Estimates for ideal, clean interfaces

{"formula": "cubic BaMoO₃(111) covered by hexagonal Pm(0001)", "xc": "ML-estimated r2SCAN+rVV10", "work of separation [J/m²]": 3.05}
{"formula": "hexagonal Ti(10-10) covered by orthorhombic Ni₂Ge(100)", "xc": "ML-estimated r2SCAN+rVV10", "work of separation [J/m²]": 4.06}
{"formula": "tetragonal Ca₄As₂O(001) covered by β′-TaRu(101)", "xc": "ML-estimated r2SCAN+rVV10", "remark": "this method failed a lab check: work of separation", "work of separation [J/m²]": 1.95}
{"formula": "P-42m AgIn5Se8(001) on Fd-3m ZnAl2O4(100)", "xc": "ML-estimated r2SCAN+rVV10", "work of separation [J/m²]": 0.69}
{"formula": "cubic TaIr₃(110) covered by trigonal Ni₂In₃(0001)", "xc": "ML-estimated r2SCAN+rVV10", "work of separation [J/m²]": 4.05}
{"formula": "R-3m KLaO2(10-14) on Fd-3m Si(100)", "xc": "ML-estimated r2SCAN+rVV10", "work of separation [J/m²]": 1.91}
{"formula": "Imm2 Cu2SnTe3(101) on Cmcm NbB(111)", "xc": "ML-estimated r2SCAN+rVV10", "work of separation [J/m²]": 2.32}
{"formula": "orthorhombic KO(110) covered by orthorhombic BaPd(010)", "xc": "ML-estimated r2SCAN+rVV10", "remark": "this method failed a lab check: work of separation", "work of separation [J/m²]": 0.75}
{"formula": "R-3m Ba3Nb2O8(01-12) on Cmc21 Ge2ON2(100)", "xc": "ML-estimated r2SCAN+rVV10", "work of separation [J/m²]": 2.07}
{"formula": "bcc Mo(110) covered by cubic TiW(110) [bcc (110)]", "xc": "ML-estimated r2SCAN+rVV10", "work of separation [J/m²]": 6.53}
{"formula": "fluorite CaF₂(110) covered by cubic HfPdSn(110)", "xc": "ML-estimated r2SCAN+rVV10", "work of separation [J/m²]": 0.99}
{"formula": "cubic LaAlO₃(110) covered by cubic GaSb(110)", "xc": "ML-estimated r2SCAN+rVV10", "work of separation [J/m²]": 0.58}